Compound & Method & Remark & Work of separation [J/m²] \\
\hline
ScSb (100) on Cu2ZnGeSe4 (101) & ML-r2SCAN+rVV10 & this method failed a lab check & 0.76 \\
P-3m1 Ti2O(0001) on I4/mcm Ta5Si3(101) & ML-r2SCAN+rVV10 & this method failed a lab check & 4.57 \\
tetragonal YSi2 (103) on PtS2 (0001) & ML-r2SCAN+rVV10 & this method failed a lab check & 0.60 \\
BaTe3 (001) on CuInS2 (110) & ML-r2SCAN+rVV10 & this method failed a lab check & 0.39 \\
P-3m1 MgBr2(0001) on Fm-3m MgSe(100) & ML-r2SCAN+rVV10 & this method failed a lab check & 0.22 \\
PtS2 (0001) on Au2O3 (010) & ML-r2SCAN+rVV10 & this method failed a lab check & 0.94 \\
I41md TaAs(001) on Pcca BiGaO3(100) & ML-r2SCAN+rVV10 & this method failed a lab check & 3.35 \\
FeNi3 (111) on Pt5Se4 (001) & ML-r2SCAN+rVV10 & this method failed a lab check & 2.24 \\
Fm-3m MgSe(100) on P63mc CdSe(10-10) & ML-r2SCAN+rVV10 & this method failed a lab check & 0.39 \\
TaVO5 (010) on SrSe (100) & ML-r2SCAN+rVV10 & this method failed a lab check & 0.56 \\
BeSe (110) on Ge (110) & ML-r2SCAN+rVV10 & this method failed a lab check & 0.90 \\
Ni3Sn4 (001) on Cu2ZnSnS4 (001), fit 2 & ML-r2SCAN+rVV10 & this method failed a lab check & 1.37 \\